Estimates for ideal, clean interfaces

With ML-estimated r2SCAN+rVV10, we obtain for Fm-3m GeTe(100) on Fdd2 Ba3P4(110) a work of separation of 0.6 J/m². With ML-estimated r2SCAN+rVV10, we obtain for Fm-3m CoSi2(110) on Im-3m W(100) a work of separation of 4.9 J/m². With ML-estimated r2SCAN+rVV10, we obtain for a tetragonal CuGaSe2(110)/tetragonal ZnGeAs2(110) stack a work of separation of 1.4 J/m². With ML-estimated r2SCAN+rVV10, we obtain for a cubic BeSe(111)A/trigonal Ac2O3(0001) stack a work of separation of 1.6 J/m². Calculations on Pm-3m Ti3InN(110) on P-3m1 Zr5Te6(11-20) with ML-estimated r2SCAN+rVV10 yield a work of separation of 2.9 J/m². Calculations on a hexagonal Tc(10-10)/tetragonal TiGa3(112) stack with ML-estimated r2SCAN+rVV10 yield a work of separation of 3.9 J/m². With ML-estimated r2SCAN+rVV10, we obtain for a cubic PbS(111)/trigonal Ge2Sb2Te5(0001) stack a work of separation of 0.3 J/m². Calculations on TeO2(101) covered by Ru(0001) with ML-estimated r2SCAN+rVV10 (remark: this method failed a lab check: a work of adhesion's change between two substrates) yield a work of separation of 1.4 J/m². With ML-estimated r2SCAN+rVV10, we obtain for P21/m TaSe3(001) on Fm-3m YN(100) (remark: this method failed a lab check: work of separation) a work of separation of 0.8 J/m². With ML-estimated r2SCAN+rVV10, we obtain for a cubic LaMg2(111)/tetragonal MgF2(101) stack (remark: this method failed a lab check: work of separation) a work of separation of 0.7 J/m². With ML-estimated r2SCAN+rVV10, we obtain for a cubic CoSi2(111)/cubic NdB6(111) stack a work of separation of 2 J/m². With ML-estimated r2SCAN+rVV10, we obtain for a cubic LaMg3(111)/orthorhombic SrSn(010) stack a work of separation of 1 J/m². With ML-estimated r2SCAN+rVV10, we obtain for Ta-terminated Ta2AlC(0001) covered by Mg(0001) (remark: this method has passed no lab check, and failed one on pairs that react) a work of separation of 3.1 J/m². With ML-estimated r2SCAN+rVV10, we obtain for a cubic V3Si(110)/cubic RuAl(110) stack a work of separation of 4.7 J/m². With ML-estimated r2SCAN+rVV10, we obtain for Mo2B(101) covered by CuPd(110) (remark: this method has passed no lab check, and failed one on pairs that react) a work of separation of 4.1 J/m². Calculations on a hexagonal ZrTe(10-11)/cubic K2S(111) stack with ML-estimated r2SCAN+rVV10 (remark: this method failed a lab check: work of separation) yield a work of separation of 0.6 J/m². With ML-estimated r2SCAN+rVV10, we obtain for a hexagonal RhTe(10-10)/cubic HoRh(110) stack a work of separation of 2.2 J/m². Calculations on a cubic V3Sb(111)/cubic Mo3Ge(111) stack with ML-estimated r2SCAN+rVV10 yield a work of separation of 5.6 J/m². With ML-estimated r2SCAN+rVV10, we obtain for Zr(0001) on Sn-ended CaSnO3(010) (orthorhombic perovskite structure) (remark: this method failed a lab check: a work of adhesion's change between two substrates) a work of separation of 5.1 J/m². Calculations on a hexagonal LiPd(10-11)/rhombohedral Sb2TeSe2(0001) stack with ML-estimated r2SCAN+rVV10 (remark: this method failed a lab check: work of separation) yield a work of separation of 1.3 J/m². With ML-estimated r2SCAN+rVV10, we obtain for a cubic TiRu(100)/tetragonal ZrGeO4(001) stack (remark: this method failed a lab check: work of separation) a work of separation of 3.5 J/m². With ML-estimated r2SCAN+rVV10, we obtain for P4/mmm MnPt(101) on Fd-3m YPt2(111) a work of separation of 3.5 J/m². With ML-estimated r2SCAN+rVV10, we obtain for P-6m2 TaN(10-10) on Fd-3m ZrW2(100) a work of separation of 3.4 J/m². With ML-estimated r2SCAN+rVV10, we obtain for TiSi(210) covered by TiAl(101) (remark: this method has passed no lab check, and failed one on pairs that react) a work of separation of 3 J/m².